| compound | symmetry | theory | Debye temp. [K] |
|---|---|---|---|
| Ti6Hf2B3SbS | P1 | ML-r2SCAN | 498 |
| SrNa3 | Immm | ML-r2SCAN | 164 |